Approximate values from a learned model for possibly hypothetical materials

ML-r²SCAN run on K5MnN4 (No. 59) finished: me* = 2.0 m_0
ML-r²SCAN+U, without spin-orbit coupling, over all directions run on Bi2CoMnS6 (No. 15) finished: me* = 1.0 m_0
ML-r²SCAN run on Sr2(SO3)(SO4) (No. 2) finished: me* = 2.2 m_0
ML-r²SCAN+rVV10 run on K2Y2TiSe6 (No. 14) finished: me* = 2.1 m_0
ML-r²SCAN run on KNa3Sr2Zn4H16 (No. 12) finished: me* = 0.7 m_0
ML-r²SCAN run on Na3La3In9AuO21 (P-1) finished: me* = 0.8 m_0
ML-r²SCAN+rVV10 run on ZnPt(CN)4 (No. 132) finished: me* = 3 m_0
ML-r²SCAN+rVV10 run on KAlTe2 (No. 43) finished: me* = 0.6 m_0
ML-r²SCAN run on HoErLuYO6 (No. 73) finished: me* = 0.5 m_0
ML-r²SCAN+rVV10 run on Rb16HfZr3S16 (No. 164) finished: me* = 1.7 m_0
ML-r²SCAN+rVV10 run on K3WO(SH)S3 (Pmn21) finished: me* = 2.5 m_0
ML-r²SCAN+U run on Sr6Y3CoMo2O17 (No. 144) finished: me* = 2.7 m_0
ML-r²SCAN+U run on Mn5Ga2Fe2Rh4O20 (No. 12) finished: me* = 4 m_0
ML-r²SCAN+U run on BaMnMo2O8 (No. 148) finished: me* = 7 m_0
ML-r²SCAN+U run on Li5CrI2Br6 (I4mm) finished: me* = 5 m_0
ML-r²SCAN+rVV10 run on Ba2MgNAs (No. 36) finished: me* = 0.5 m_0
ML-r²SCAN run on CaSr2ZnO4 (No. 63) finished: me* = 0.4 m_0
ML-r²SCAN+rVV10 run on C14H8Br4K2O5 (No. 15) finished: me* = 5 m_0
ML-r²SCAN+rVV10 run on CsW2(NO2)F14 (No. 16) finished: me* = 42 m_0
ML-r²SCAN run on Ni2WO4 (No. 15) finished: me* = 4 m_0
ML-r²SCAN+rVV10 run on Ba2InAlSe5 (No. 36) finished: me* = 0.4 m_0
ML-r²SCAN+rVV10 run on Ag2CdSnBr6 (R3) finished: me* = 0.6 m_0
ML-r²SCAN+U run on CaGePO5 (No. 15) finished: me* = 1.1 m_0
ML-r²SCAN run on NaDyNiWO6 (No. 4) finished: me* = 9 m_0